At the ML-r2SCAN+rVV10 level, monoclinic AgRb3S6U2 [C2/m] shows a predicted band gap of 0.45 eV.